Estimates for ideal, clean interfaces

ML-predicted r2SCAN+rVV10 run on hexagonal PtSn(10-10) on top of tetragonal YB4(100) finished: work of separation = 2.14 J/m²
ML-predicted r2SCAN+rVV10 run on tetragonal Ti5Te4(110) on top of cubic Ni3Si(100) finished: work of separation = 2.51 J/m²
ML-predicted r2SCAN+rVV10 run on P4/nmm CuMnAs(100) on P4mm PbTiO3(100) (remark: this method failed a lab check: work of separation) finished: work of separation = 1.34 J/m²
ML-predicted r2SCAN+rVV10 run on hexagonal NbGe2(10-10) on top of cubic KTaO3(110) (remark: this method failed a lab check: work of separation) finished: work of separation = 1.63 J/m²
ML-predicted r2SCAN+rVV10 run on P21/m Ir4Si5(100) on P-3m1 PtS2(0001) (remark: this method failed a lab check: work of separation) finished: work of separation = 1.27 J/m²
ML-predicted r2SCAN+rVV10 run on rhombohedral LaCuO3(01-12) on top of cubic ZrIr3(100) finished: work of separation = 5.99 J/m²
ML-predicted r2SCAN+rVV10 run on cubic YB6(110) on top of cubic GaAs(100) (remark: this method failed a lab check: work of separation) finished: work of separation = 1.52 J/m²
ML-predicted r2SCAN+rVV10 run on P4/mmm FePd(101) on P63/mmc MoS2(0001) (remark: this method failed a lab check: work of separation) finished: work of separation = 1.23 J/m²
ML-predicted r2SCAN+rVV10 run on tetragonal CuMnAs(001) on top of cubic BaSnO3(100) (remark: this method failed a lab check: work of separation) finished: work of separation = 2 J/m²
ML-predicted r2SCAN+rVV10 run on hexagonal LiPd(10-11) on top of cubic TbMg(111) finished: work of separation = 2.27 J/m²
ML-predicted r2SCAN+rVV10 run on triclinic HfZrO4(101) [baddeleyite (-101)] on top of orthorhombic CaCl2(100) finished: work of separation = 0.67 J/m²
ML-predicted r2SCAN+rVV10 run on cubic Mo3Si(100) on top of orthorhombic AlInN2(010) [wurtzite (10-10)] (remark: this method failed a lab check: work of separation) finished: work of separation = 2.94 J/m²
ML-predicted r2SCAN+rVV10 run on tetragonal Hf3Si2(110) on top of cubic KCl(110) (remark: this method failed a lab check: work of separation) finished: work of separation = 0.69 J/m²
ML-predicted r2SCAN+rVV10 run on cubic Pd3Sn(100) on top of orthorhombic TiSi(110) finished: work of separation = 3.52 J/m²
ML-predicted r2SCAN+rVV10 run on Cmcm ScGe2(001) on P-3m1 BaMg2P2(0001) (remark: this method failed a lab check: work of separation) finished: work of separation = 1.11 J/m²
ML-predicted r2SCAN+rVV10 run on monoclinic NbSb2(001) on top of tetragonal Pd4Se(100) finished: work of separation = 3.48 J/m²
ML-predicted r2SCAN+rVV10 run on cubic Mo(110) on top of orthorhombic Ba2ZnAs2(010) (remark: this method failed a lab check: work of separation) finished: work of separation = 1.49 J/m²
ML-predicted r2SCAN+rVV10 run on cubic SrMg(100) on top of cubic HfO2(111) (remark: this method failed a lab check: work of separation) finished: work of separation = 1.08 J/m²
ML-predicted r2SCAN+rVV10 run on hexagonal Cr2AlC(0001) on top of cubic PdAs2(111) finished: work of separation = 3.63 J/m²
ML-predicted r2SCAN+rVV10 run on Fd-3m Si(111) on Fm-3m K2O(111) finished: work of separation = 0.54 J/m²
ML-predicted r2SCAN+rVV10 run on cubic K(100) on top of orthorhombic Rh2O3(100) (remark: this method failed a lab check: work of separation) finished: work of separation = 1.53 J/m²
ML-predicted r2SCAN+rVV10 run on Ir(111)/Nb2C(01−12) stack (remark: this method has passed no lab check, and failed one on pairs that react) finished: work of separation = 4.5 J/m²
ML-predicted r2SCAN+rVV10 run on cubic TiPtSn(110) on top of orthorhombic GdGaO3(100) finished: work of separation = 1.8 J/m²
ML-predicted r2SCAN+rVV10 run on cubic Ba3SnO(100) on top of rhombohedral NaLuS2(10-14) (remark: this method failed a lab check: work of separation) finished: work of separation = 1.08 J/m²